tetragonal NbPd$_3$(001) on top of tetragonal Sr$_3$Ti$_2$O$_7$(001), fit 2 by ML-r²SCAN+rVV10 with HSE06 band edges (remark: this method failed a lab check) => n-SBH -0.05 eV
(20-21) YGa$_3$N$_4$ surface in P6$_3$/mmc by ML-DFT (r2SCAN) => ionization energy 4.27 eV